At the ML model of a dielectric-dependent hybrid + SOC level, SrGeO3/KNb0.75Sb0.25O3 on CaZrO3(001) (remark: this method failed a lab check) shows a conduction-band offset (KNb0.75Sb0.25O3 minus SrGeO3) of 0.66 eV.
According to an ML model of a dielectric-dependent hybrid + SOC, the β-Al0.5In0.25Ga1.25O3–β-AlGaO3 heterointerface, coherently strained to (010)-oriented β-Al0.5In0.5GaO3 (remark: this method failed a lab check) has a conduction-band offset (β-AlGaO3 minus β-Al0.5In0.25Ga1.25O3) of 0.74 eV.